The ML-estimated energy gap shown by KGa0.95In0.05S2 is 3.59 eV. If I recall correctly, Ba4InAgTe0.1Se5.9 has an ML-estimated fundamental band gap of 1.96 electronvolts.